Rough figures, taken from calculations and perturbed at random.

The approximate r²SCAN number for the migration barrier along [0 1 0] of diffusion of oxygen-site carbon via oxygen vacancies in monoclinic zirconium(IV) oxide (P21/c, #14, q=0) is 2.84 eV.
Result for cubic ZnS(111)A deposited on rhombohedral YOF(0001), approximate r2SCAN+rVV10 with HSE06 band edges level, valence-band edge of ZnS above that of YOF: 0.33 eV.
Applied to P migration by the interstitial mechanism in SnO2 (P42/mnm, rutile, charge +5) (remark: r2SCAN's barrier changed by +0.60 eV from the smaller supercell to the larger, so it may not be converged in the cell's size), approximate r²SCAN gives the upper bound on the 3D migration barrier as about 3.16 eV.
Approximate r2SCAN with HSE06 band edges | ScCu on AlN(10-10) (remark: this method failed its lab check) | p-type barrier height | about 3.58 eV
If you need the ideal work of separation (W_sep) for Sn(100) in contact with Al-terminated 211 MAX-structured Ti2AlC(0001) (remark: this method failed its lab check), approximate r2SCAN+rVV10 gives about 1.5 J/m2.
Approximate HSE06 + spin-orbit coupling | a-Ti0.50Si0.50/Si interface model 13 with B_Si in plane 5 (site 1, 4 Si in the first shell) | bulk-to-site segregation energy | -0.82 eV
Question: For the Si-on-Si0.75Ge0.25(001) heterojunction with Mg incorporated on an interfacial Ge or Si lattice site (1.66·10¹⁴ at./cm²) (remark: the alloy is an ordered stand-in), what is the segregation energy E_seg from the Si0.75Ge0.25 interior in approximate HSE06? Answer: -0.09 eV.
In the approximate r²SCAN description of crystalline W3HfN4 on amorphous Al2O3 with 2 O/nm² between them (remark: a learned potential made the glass), the work of separation with slabs frozen at the interface geometry is about 1.7 J/m2.
Approximate r²SCAN predicts the solute segregation energy ΔE_seg referenced to a bulk-like site in Si for the Si0.5Ge0.5/Si(110) heterostructure with an interfacial Ge or Si atom replaced by Zn (0.6·10¹⁴ at./cm²) (remark: the alloy is an ordered stand-in) to be -0.48 eV.
Applied to Sb in place of As at the interface of In0.5Al0.5As on In0.5Ga0.5As(001) (0.72×10¹⁴ per cm²), approximate r²SCAN gives the segregation energy E_seg from the In0.5Ga0.5As interior as 0.00 eV.
For the Si0.5Ge0.5/Si(111) heterostructure with an interfacial Ge or Si atom replaced by Se (1.95·10¹⁴ at./cm²) (remark: the alloy is an ordered stand-in), the approximate r²SCAN segregation energy E_seg from the Si0.5Ge0.5 interior is -0.1 eV.
Result for a defect pair of a carbon-for-nitrogen substitution and a calcium-for-gallium substitution (C(N)–Ca(Ga)) in gallium mononitride (GaN), approximate r²SCAN level, metastable acceptor ionization energy (−/0): about 0.14 eV.
In this work, the association energy (neutral pair from neutral constituents, energy released on pairing) for a defect pair of a magnesium-for-zirconium substitution and fluorine in an interstitial position (Mg(Zr)–F(i)) in baddeleyite (zirconium(IV) oxide) (remark: Mg_Zr–F_i(-1) can rearrange into a lower defect; Mg_Zr–F_i can rearrange into a lower defect; the host may rearrange around F_i(0); F_i can rearrange into a lower defect) at the approximate HSE06 level is about -0.20 eV.
The short answer is that the approximate r2SCAN with HSE06 band edges n-type barrier height for Nb2AlC on a ZnO(000-1) substrate (remark: this method failed its lab check) is -0.63 eV.
